Approximate values: calculated results with some random noise added.

The approximate hybrid DFT (HSE06) number for the pair binding energy (neutral defects, positive means attraction) of a N–N defect pair (N_Se–N_Se) in 2H-WSe₂ (P6₃/mmc) is about 0.0 eV.
Evaluating the pair binding energy (neutral defects, positive means attraction) for a B–vacancy defect pair (B_Si–V_O) in quartz (SiO₂) (P3₂21) with approximate hybrid DFT (HSE06) gives 3.40 eV.
Using approximate hybrid DFT (HSE06), we find that the pair binding energy (neutral defects, positive means attraction) for Si on C's site next to a vacancy of C in 4H-SiC (P63mc) (remark: Si_C–v_C can rearrange into a lower defect) is about 1.2 eV.
Approximate hybrid DFT (HSE06) pair binding energy (neutral defects, positive means attraction) for a La–P defect pair (La_Zr–P_Si) in zircon-type ZrSiO₄: about 6.00 eV.
Next is a Ca–Sn defect pair (Ca_Ga–Sn_Ga) in beta-Ga₂O₃ (C2/m), where approximate hybrid DFT (HSE06) puts the pair binding energy (neutral defects, positive means attraction) at about 4.14 eV.
In the case of Ti on Mo's site next to a vacancy of S in 2H-MoS2 (P63/mmc), the pair binding energy (neutral defects, positive means attraction) from approximate hybrid DFT (HSE06) is about 0.77 eV.
In approximate hybrid DFT (HSE06), the pair binding energy (neutral defects, positive means attraction) associated with O on As's site next to Te on As's site in zinc-blende AlAs (F-43m) (remark: the host may rearrange around O_As–Te_As(0)) is 1.25 eV.
Based on approximate hybrid DFT (HSE06), the pair binding energy (neutral defects, positive means attraction) for a Si–vacancy defect pair (Si_Al–V_Al) in theta-Al₂O₃ (remark: the host may rearrange around Si_Al–v_Al(0)) is estimated at 5.16 eV.
What does approximate hybrid DFT (HSE06) give for the pair binding energy (neutral defects, positive means attraction) of a Ca–F defect pair (Ca_La–F_O) in rhombohedral LaAlO₃? 5.05 eV.
For a Be–S defect pair (Be_Al–S_N) in wurtzite AlN, the pair binding energy (neutral defects, positive means attraction) expected from approximate hybrid DFT (HSE06) is 6.06 eV.
For Y on Al's site next to interstitial N in wurtzite AlN (P63mc), we find the approximate hybrid DFT (HSE06) pair binding energy (neutral defects, positive means attraction) to be about 0.25 eV.
If approximate hybrid DFT (HSE06) is used for a F–F defect pair (Fᵢ–Fᵢ) in InGaZnO₄ (P2/m, an ordered alloy) (remark: F_i can rearrange into a lower defect), the resulting pair binding energy (neutral defects, positive means attraction) is about 2.78 eV.
With exchange and correlation described by approximate hybrid DFT (HSE06), the pair binding energy (neutral defects, positive means attraction) for a H–H defect pair (Hᵢ–Hᵢ) in CuAu-I ordered InGaAs₂ (an ordered alloy) is 0.94 eV.
Entry for a P–P defect pair (P_S–P_S) in 2H-MoS₂ (remark: P_S–P_S(0) has its parts in two layers): approximate hybrid DFT (HSE06) pair binding energy (neutral defects, positive means attraction) = about 0.20 eV.
Entry for an Y–H defect pair (Y_La–Hᵢ) in hexagonal La₂O₃: approximate hybrid DFT (HSE06) pair binding energy (neutral defects, positive means attraction) = about 0.2 eV.
